Formula  Space group  System  Method  Remark  Result
hexagonal Ti3Sn  #194  -  ML-r2SCAN meta-GGA  -  electron-phonon resistivity at 300 K 77 μΩ-cm
monoclinic Sn5As2P3H5O15  #9  -  ML-r²SCAN+rVV10, without spin-orbit coupling, over all directions  -  electron band mass 1.83 m_e
amorphous Sc0.56Si0.4La0.04O1.7  -  -  ML-r2SCAN meta-GGA  a learned potential made the glass  E_form -3.36 eV/atom
triclinic C13H20BNO2  #2  -  ML-r²SCAN+rVV10  -  electron band mass 6.8 m_e
Mn3Cr3O8  C2/m  (010) surface  ML-r²SCAN+U+rVV10  -  ionisation energy 4.67 eV
amorphous Sc0.6Ta0.4O1.9 on GaN  -  -  ML-r²SCAN with hybrid band edges  a learned potential made the glass; this method failed a lab check  conduction-band offset ΔEc (Sc0.6Ta0.4O1.9 relative to GaN) 1.62 eV
tetragonal ordered InSb0.5As0.5  #122  Ca_In defect  an ML model of the study of a defect (r²SCAN+rVV10, against HSE06's band edges)  further charges may be stable  defect formation enthalpy at mid-gap EF under the growth conditions most favourable to the defect 1.79 eV
a-SiO2/(Y,Ce)Ox/a-HfO2 (Y:Ce = 75:25 in the interlayer)  -  -  ML-r2SCAN meta-GGA  a learned potential made the glass; this method failed a lab check; the HfO2 is largely crystalline  threshold voltage shift -0.442 V
tetragonal CaLaPt2(102) surface  #123  -  ML-r2SCAN meta-GGA  -  E_surf 0.80 J/m2
AuCu3 on silicon(100), with Al segregated at the interface  -  -  ML-r2SCAN meta-GGA  -  interface energy E_int 0.66 J/m2
R-3m Y2C(0001) on Fm-3m SrSe(100)  -  -  ML-r²SCAN+rVV10 with HSE06 band edges  this method failed a lab check  n-SBH 0.08 eV
Pm-3m YMg(110) on Pm-3m LaAlO3(110)  -  -  ML-r²SCAN+rVV10 with HSE06 band edges  this method failed a lab check  n-SBH 0.40 eV